## CuInSe2(110) (I-42d)/GeTe(100) (Fm-3m)
ML-r2SCAN+rVV10 results
remark: this method failed a lab check
interfacial work of separation: 0.50 J/m2

## I4/mcm Nb5Si3(100) on Fm-3m MgO(100)
ML-r2SCAN+rVV10 results
remark: this method failed a lab check
interfacial work of separation: 1.23 J/m2